Machine-learning estimates, not calculations

tetragonal YSi2(001) covered by NaCl-type GdSb(100) | ML-predicted r2SCAN+rVV10 | ideal work of separation 1.38 J/m²
monoclinic Ga2Se3(010) covered by orthorhombic AuSn4(010) | ML-predicted r2SCAN+rVV10 (remark: this method failed a lab check: work of separation) | ideal work of separation 0.56 J/m²
interface between Pt(001) and orthorhombic perovskite-structured NaTaO3(001) | ML-predicted r2SCAN+rVV10 (remark: this method failed a lab check: a work of adhesion's change between two substrates) | ideal work of separation 1.14 J/m²
face-centered cubic Al(110) covered by 3C-Ag(111) | ML-predicted r2SCAN+rVV10 | ideal work of separation 1.84 J/m²